According to ML-r2SCAN, alumina covered by crystalline Ti₃TaC₄, interfacial oxygen 4.5 nm⁻² (remark: a learned potential made the glass; this method failed a lab check) has an effective workfunction Φ_eff of 3.81 eV. According to ML-r2SCAN, H2 K1 O3 P1 Se1 in #8 has an electronic contribution to the dielectric constant of 2.78.